Properties predicted by machine learning for real and hypothetical materials (not simulated directly)

Calculations on amorphous BeO on Si with ML-r2SCAN with hybrid band edges (remark: a learned potential made the glass; this method failed a lab check) yield an electron barrier of 2.99 eV. Calculations on amorphous Al0.6Mg0.4O1.3 on 4H-SiC with ML-r2SCAN with hybrid band edges (remark: a learned potential made the glass; this method failed a lab check) yield an electron barrier of 0.69 eV. With ML-r2SCAN with hybrid band edges, we obtain for a film of amorphous B₀.₆Er₀.₄O₁.₅ on SiGe (remark: a learned potential made the glass; this method failed a lab check; 4f levels left out) an electron barrier of 2.98 eV. Calculations on a film of amorphous Tm₀.₉Zr₀.₁O₁.₅₅ on GaN with ML-r2SCAN with hybrid band edges (remark: a learned potential made the glass; this method failed a lab check; 4f levels left out) yield an electron barrier of 1.44 eV. With ML-r2SCAN with hybrid band edges, we obtain for amorphous HfO2 on 4H-SiC (remark: a learned potential made the glass; this method failed a lab check) an electron barrier of 0.88 eV. With ML-r2SCAN with hybrid band edges, we obtain for amorphous In0.6Si0.4S1.7 on AlGaAs2 (remark: a learned potential made the glass; this method failed a lab check) an electron barrier of 0.38 eV. With ML-r2SCAN with hybrid band edges, we obtain for a film of amorphous Be₀.₉Er₀.₁O₁.₀₅ on 4H-SiC (remark: a learned potential made the glass; this method failed a lab check; 4f levels left out) an electron barrier of 1.72 eV. With ML-r2SCAN with hybrid band edges, we obtain for amorphous Hf0.9Mg0.1O1.9 on GaN (remark: a learned potential made the glass; this method failed a lab check) an electron barrier of 1.90 eV. With ML-r2SCAN with hybrid band edges, we obtain for a film of amorphous Ta₀.₆Zr₀.₄O₂.₃ on GaP (remark: a learned potential made the glass; this method failed a lab check) an electron barrier of 0.79 eV. Calculations on a film of amorphous Hf₀.₄Sn₀.₆O₂ on GaN with ML-r2SCAN with hybrid band edges (remark: a learned potential made the glass; this method failed a lab check) yield an electron barrier of -0.27 eV. With ML-r2SCAN with hybrid band edges, we obtain for amorphous Hf0.6La0.4O1.54N0.17 on InP (remark: a learned potential made the glass; this method failed a lab check) an electron barrier of 2.47 eV. Calculations on a film of amorphous Nb₀.₆Ge₀.₄O₂.₃ on GaN with ML-r2SCAN with hybrid band edges (remark: a learned potential made the glass; this method failed a lab check) yield an electron barrier of 1.10 eV. With ML-r2SCAN with hybrid band edges, we obtain for a film of amorphous HfZrO₄ on GaN (remark: a learned potential made the glass; this method failed a lab check) an electron barrier of 1.55 eV. Calculations on a film of amorphous Ho₀.₇Si₀.₃O₁.₄₁N₀.₁₆ on WS₂ monolayer with ML-r2SCAN with hybrid band edges (remark: a learned potential made the glass; this method failed a lab check; 4f levels left out) yield an electron barrier of 2.81 eV. Calculations on a film of amorphous Lu₀.₉Si₀.₁O₁.₃₃N₀.₁₅ on GaN with ML-r2SCAN with hybrid band edges (remark: a learned potential made the glass; this method failed a lab check) yield an electron barrier of 1.53 eV. Calculations on amorphous In0.9P0.1O1.6 on GaN with ML-r2SCAN with hybrid band edges (remark: a learned potential made the glass; this method failed a lab check) yield an electron barrier of -1.21 eV.